Predictions of a model fitted to DFT.

Formula	Method	Remark	Unrelaxed Wad [J m-2]
Ga3Cr on amorphous SiO2	ML-r2SCAN meta-GGA	a learned potential made the glass	0.09
HfO2 with a crystalline WPt metal gate	ML-r2SCAN meta-GGA	a learned potential made the glass	2.85
HfO2 with an In3V metal gate	ML-r2SCAN meta-GGA	a learned potential made the glass	0.68
ZrO2 with an Ir3Lu metal gate	ML-r2SCAN meta-GGA	a learned potential made the glass	3.36
SiO2 with a BiW metal gate	ML-r2SCAN meta-GGA	a learned potential made the glass	0.06
W3Ti on amorphous HfSiO4 with 2 O/nm² between them	ML-r2SCAN meta-GGA	a learned potential made the glass	2.09
Al2O3 with a CdRh metal gate	ML-r2SCAN meta-GGA	a learned potential made the glass	0.75
ZrO2 with a CrZr metal gate	ML-r2SCAN meta-GGA	a learned potential made the glass	3.91
HfO2 with a crystalline Pd metal gate, with 7 O/nm² at the interface	ML-r2SCAN meta-GGA	a learned potential made the glass	1.80
crystalline Pd3MoC4 on amorphous ZrO2 with 4.5 O/nm² between them	ML-r2SCAN meta-GGA	a learned potential made the glass	2.92
HfO2 with a crystalline Ti3TaC4 metal gate	ML-r2SCAN meta-GGA	a learned potential made the glass	1.60
Al2O3 with a largely disordered Sn3Ca metal gate, with 7 O/nm² at the interface	ML-r2SCAN meta-GGA	a learned potential made the glass	2.71
crystalline Zr3Ta on amorphous HfSiO4	ML-r2SCAN meta-GGA	a learned potential made the glass	3.10
ZrO2 with a largely disordered Pb3Rh metal gate	ML-r2SCAN meta-GGA	a learned potential made the glass	0.30
HfO2 with a crystalline Ti3SrN4 metal gate, with 7 O/nm² at the interface	ML-r2SCAN meta-GGA	a learned potential made the glass	4.08
ZrO2 with a crystalline ReTaN2 metal gate, with 7 O/nm² at the interface	ML-r2SCAN meta-GGA	a learned potential made the glass	4.17
Al2O3 with a crystalline RuV metal gate	ML-r2SCAN meta-GGA	a learned potential made the glass	2.77
ZrO2 with a largely disordered ReTi metal gate, with 2 O/nm² at the interface	ML-r2SCAN meta-GGA	a learned potential made the glass	4.45
ZrO2 with a BaMo metal gate	ML-r2SCAN meta-GGA	a learned potential made the glass	2.66
ZrO2 with a crystalline Ti3MoC4 metal gate, with 2 O/nm² at the interface	ML-r2SCAN meta-GGA	a learned potential made the glass	3.69
largely disordered CdTa on amorphous ZrO2	ML-r2SCAN meta-GGA	a learned potential made the glass	2.47
HfSiO4 with an InRu metal gate	ML-r2SCAN meta-GGA	a learned potential made the glass	0.29
Al2O3 with a MnTi metal gate	ML-r2SCAN meta-GGA	a learned potential made the glass	3.31
ZrO2 with a crystalline ScZr metal gate	ML-r2SCAN meta-GGA	a learned potential made the glass	4.78
Al2O3 with an Ir3Ga metal gate	ML-r2SCAN meta-GGA	a learned potential made the glass	1.30
ZrO2 with a largely disordered AgAl metal gate	ML-r2SCAN meta-GGA	a learned potential made the glass	2.09
crystalline MoWC2 on amorphous ZrO2	ML-r2SCAN meta-GGA	a learned potential made the glass	1.54
HfO2 with an IrCo metal gate, with 4.5 O/nm² at the interface	ML-r2SCAN meta-GGA	a learned potential made the glass	2.27
HfSiO4 with a Tc3Ta metal gate	ML-r2SCAN meta-GGA	a learned potential made the glass	1.73
Al2O3 with a largely disordered Pb3Al metal gate	ML-r2SCAN meta-GGA	a learned potential made the glass	0.68
ZrO2 with a largely disordered SiIr metal gate	ML-r2SCAN meta-GGA	a learned potential made the glass	2.52
ZrO2 with a crystalline Ta3AlN4 metal gate	ML-r2SCAN meta-GGA	a learned potential made the glass	2.29